# Learned estimates of DFT results for possibly hypothetical materials

With an ML model of a dielectric-dependent hybrid + SOC, we obtain for a Na<sub>0.5</sub>Ag<sub>0.5</sub>TaO<sub>3</sub>/BiSc<sub>0.5</sub>Lu<sub>0.5</sub>O<sub>3</sub> heterostructure, strained to SrZrO<sub>3</sub> (001) (remark: this method failed a lab check) a VBM of the first layer relative to the second layer of -0.34 eV.